ML-r²SCAN+rVV10 gives Rb2TiICl5 [I4mm, #107] a formation energy of -2.0 eV per atom.

ML-r²SCAN+rVV10 gives the (010) surface plane of Ga5Te6N4 [C2/m, #12] a work function of 4.9 eV.